Estimates, from a fitted model

For each compound: ML-estimated band gap [eV]; ML-estimated enthalpy of formation from the elements [eV/at.]; ML-estimated mean atomic volume [Å³ per atom]
Fe0.56In0.03Ga0.123Al0.287N: 1.27, -0.62, 11.01
Rb2HgSe4Si: 2.36, -0.9, 30.4
Ba2Fe1.92Mn0.08Ti4O13: 2.26, -3.0, 12.38
SrZnI4: 4.17, -1.3, 39.6
LiHgAlF6 [P-31c]: 6.25, -3.0, 11.74
NdMg2H7Pd: 1.12, -0.45, 10.29
Al0.01Fe1.99GeO4: 2.31, -1.7, 10.68
In0.47Ga1.53HgSe4: 1.86, -0.60, 25.9
Na3LuCl6: 6.71, -2.3, 25.3
Sm3Mg2Ti2N7: 1.74, -1.6, 12.30
V4CrSn6Te9S8: 0.43, -0.55, 24.7
K2Co3Te4: 0.68, -0.49, 27.5
NdEr3S5.7Te0.3: 2.09, -2.3, 23.3
K0.25Rb0.75EuPdO3: 1.67, -2.1, 15.51
VS1.95Se0.05: 0.58, -1.0, 17.55
Sr3Al6Mo2Se8S8: 2.08, -1.3, 23.8
AgAl0.01Rh0.99O2: 1.74, -0.71, 12.60
RbI2: 2.23, -1.1, 47.0
CdTe0.92Se0.08: 1.44, -0.52, 32.9
CaZn3S4: 3.55, -1.3, 21.2
LiLaSe2: 2.56, -2.0, 25.0
Fe0.276Ho0.644O: 1.79, -3.2, 13.40
Na1.8K0.2CdGe2Se6: 2.28, -0.69, 27.4
BiSCl0.11I0.89: 1.58, -0.43, 29.6
Ag2ZrF2(TeS3)2 [Cmce]: 1.57, -0.9, 21.8
Na2SiTe3 [Cc]: 1.71, -0.67, 31.6
CsLi3S2: 4.15, -1.5, 21.3
LiDyCr2O8: 2.58, -2.3, 13.01
Ca0.3Sr0.7O: 5.86, -3.1, 16.05
Rb3KO2: 2.50, -1.2, 24.3
KLaCdTe3: 2.00, -1.2, 36.1
FeMg4As4.13Br1.87: 1.15, -0.80, 22.5